These calculated values have been blurred a little, so none is exact

[approximate hybrid DFT (HSE06)] rock-salt magnesium monoxide, diffusion of interstitial palladium, neutral: migration barrier (in all three dimensions) = 0.36 eV
[approximate DFT (r2SCAN)] corundum aluminum(III) oxide, diffusion of interstitial potassium, +1 charge state: migration barrier (within the (0 0 1) plane) = 2.76 eV
[approximate DFT (r2SCAN)] β-trisilicon tetranitride, diffusion of interstitial hydrogen, +1 charge state: migration barrier (along [0 0 1]) = 0.97 eV
[approximate hybrid DFT (HSE06)] zinc-blende ZnSe, diffusion of interstitial bromine, +1 charge state: migration barrier (in all three dimensions) = 0.68 eV
[approximate DFT (r2SCAN)] rhombohedral lanthanum aluminium oxide, diffusion of interstitial helium, neutral: migration barrier (in all three dimensions) = 1.12 eV
[approximate DFT (r2SCAN)] SiC (space group F-43m), Ag migration by the interstitial mechanism, 3C, charge +1: migration barrier (in all three dimensions) = 1.14 eV
[approximate DFT (r2SCAN)] InP (space group F-43m), Li migration by the interstitial mechanism, zinc-blende, charge +1: migration barrier (in all three dimensions) = 0.57 eV
[approximate DFT (r2SCAN)] rutile titanium(IV) oxide, diffusion of interstitial copper, +2 charge state, unpaired electrons: 1: migration barrier (along [0 0 1]) = 0.58 eV
[approximate DFT (r2SCAN)] CaF2 (space group Fm-3m), Sb migration by the interstitial mechanism, fluorite-type, charge -1 (remark: The lowest form's or the saddle's largest moves, in the smaller cell and then in HSE06, add up to over 0.8 Å, so HSE06's value is less sure): migration barrier (in all three dimensions) = 0.38 eV
[approximate hybrid DFT (HSE06)] BN (space group P63/mmc), Al migration by the interstitial mechanism, hexagonal, charge +3: migration barrier (within the (0 0 1) plane) = 0.58 eV
[approximate hybrid DFT (HSE06)] ordered ferroelectric hafnium zirconate, diffusion of interstitial beryllium, +2 charge state: migration barrier (along [1 0 0]) = 1.53 eV
[approximate hybrid DFT (HSE06)] wurtzite aluminium nitride, diffusion of interstitial carbon, +2 charge state: migration barrier (within the (0 0 1) plane) = 1.62 eV
[approximate DFT (r2SCAN)] α-quartz silicon(IV) oxide, diffusion of interstitial zinc, neutral: migration barrier (along [0 0 1]) = 0.01 eV
[approximate hybrid DFT (HSE06)] β-gallium sesquioxide, diffusion of interstitial copper, +1 charge state: migration barrier (along [0 1 0]) = 0.12 eV
[approximate DFT (r2SCAN)] polar orthorhombic hafnium(IV) oxide, diffusion of interstitial boron, -1 charge state: migration barrier (along [1 0 0]) = 1.36 eV
[approximate hybrid DFT (HSE06)] ordered zinc-blende GeSi, diffusion of interstitial zinc, neutral: migration barrier (in all three dimensions) = 0.83 eV
[approximate hybrid DFT (HSE06)] zircon-type ZrSiO₄, diffusion of interstitial tin, neutral: migration barrier (along [0 0 1]) = 0.35 eV